crystal, symmetry, case, functional, remark, result
ZnGeN2, I-42d, "neutral Ge vacancy, Ge-rich", ML-r2SCAN meta-GGA, -, defect formation enthalpy ΔHf 7.30 eV
NaK3Cr2Ag2Cl12, P1, (110) surface, ML-r2SCAN meta-GGA, -, surface energy γ 0.19 J/m²
Ru(0001) on ZnWO4(010) (wolframite structure), -, -, ML-r²SCAN+rVV10 with HSE06 band edges, -, n-type SBH 0.58 eV
AlN(0001) with a VRh3 overlayer, -, -, ML-r2SCAN meta-GGA, -, γ_int 2.24 J/m²
a-ZrO2 covered by Ag3Sr, -, -, ML-r2SCAN meta-GGA, a learned potential made the glass, ideal work of separation with unrelaxed surfaces 1.83 J/m²
La4CN, P2/m, -, ML-r²SCAN+rVV10, -, plasma frequency 2.70 eV
Sr-Ag-Sn compound Sr3Ag2Sn, Cmmm, -, ML-r²SCAN+rVV10, -, formation energy per atom -0.43 eV per atom
Rb5ErHfMo6O24, R-3c, -, ML-r²SCAN+U+rVV10, -, shear modulus G 16.9 GPa
Ca-Mg-Au-Zn compound CaMgAu2Zn, I-4m2, -, ML-r2SCAN meta-GGA, -, room-temperature resistivity 12.5 micro-ohm cm
ordered Ba0.4Sr0.6Ge3Se4, P1, -, ML-r2SCAN meta-GGA, -, ε∞ (r2SCAN) 10.3
amorphous Ni42Ge26Zr19Si13 oxide, -, -, ML-r2SCAN meta-GGA, a learned potential made the glass, static dielectric constant 11.2
melt-quenched amorphous Si0.96Al0.04O1.724N0.171, -, -, ML-r²SCAN+rVV10, a learned potential made the glass, energy of formation ΔEf -2.76 eV per atom